# Estimates from a network trained on simulations for materials that may not exist

Tl4Pa2O7 (P-3m1, #164); ML-HSE06 (remark: without LO-TO splitting); highest phonon wavenumber at q = 0 (without LO–TO splitting): 686 cm-1